Task: estimate the ML-r2SCAN+rVV10 result for a-(SiO₂)₀.₅₈₅(La₂O₃)₀.₁₇(ZrO₂)₀.₁₄(TiO₂)₀.₁₀₅ (remark: a learned potential made the glass).
Answer: Young's modulus 79 GPa